Machine-learning estimates, not calculations

According to ML-r²SCAN+rVV10, the P63/m Nb3Te4(10-10)/P42/nmc hafnium oxide (001) interface (remark: this method failed a lab check: work of separation) has a W_sep of 1.18 J m⁻².

At the ML-r²SCAN+rVV10 level, the Pm-3n Mo3Ga(100)/Pm-3n Nb3Pt(110) interface shows a W_sep of 4.93 J m⁻².

According to ML-r²SCAN+rVV10, the Pnma Ru2Si(010)/P63/mmc rhenium(10-11) interface has a W_sep of 5.38 J m⁻².

At the ML-r²SCAN+rVV10 level, the Fm-3m silver(100)/I4/mcm ditantalum boride (001) interface shows a W_sep of 3.31 J m⁻².